Machine-learning estimates, not calculations

With ML-estimated HSE06, we obtain for the nearest-neighbour pair of one H atom in an interstitial position and Sn on the C sublattice in 4H-SiC [P63mc] a binding energy of the complex formed via Sn_C(0) + H_i(+1) → Sn_C–H_i(+1) of 0.76 eV.